* ScInCdTe$_4$ (I$\bar{4}$), (100) surface plane: ML-DFT-r2SCAN surface formation energy 0.3 J/m2
* amorphous Al$_{0.76}$Zr$_{0.17}$Ti$_{0.07}$O$_{1.62}$: ML-r2SCAN+rVV10 (remark: a learned potential made the glass) formation energy -3.3 eV per atom
* NdCd(110)/SrTiN$_2$(001): ML-r2SCAN+rVV10 (remark: this method failed a lab check) separation work 1.1 J/m2
* Nb (P6$_3$/mmc), dilute substitutional N impurity: ML-r2SCAN+rVV10 solution enthalpy referenced to the pure solute element 1.4 eV